# Estimates from a network trained on simulations (not calculations)

Task: estimate the ML-optB86b-vdW result for BiAsO$_3$ (space group R3m).
Answer: energy of formation -1.24 eV/atom

Task: estimate the ML-r2SCAN result for SiO$_2$-ZrO$_2$-La$_2$O$_3$ glass (35.6 mol% ZrO$_2$ and 11.1 mol% La$_2$O$_3$, balance SiO$_2$) (remark: a learned potential made the glass).
Answer: static dielectric constant 12.6

Q: What does ML-r2SCAN give for a neutral vacancy on the nitrogen sublattice in C$_{12}$H$_{10}$N$_2$ (space group Pc) (N-rich)?
A: The defect formation energy is 2.43 eV.

Task: estimate the ML-r2SCAN result for amorphous Ge45Se44S11 (remark: a learned potential made the glass).
Answer: static dielectric constant 16.8